Estimates, from a fitted model

compound | ML-estimated unit-cell parameter c [Å]
hexagonal Cu3GaO7V (P-6) 6.5
tetragonal Ge4PrRu4 (I4_1/acd) 9.7
trigonal AlEu3MoO9 (P3) 7.4
trigonal As2Cs3F9 (P-3m1) 7.1
rhombohedral Sr0.5LiAl0.05Ni0.423Cu0.027O2 (R-3m) 11.6
tetragonal Li2O7V2Zn (P-42_1m) 5.9
SrFe2Se4 (I4/m) 5.0
tetragonal CaFe0.1Co1.9As2 (I4/mmm) 10.7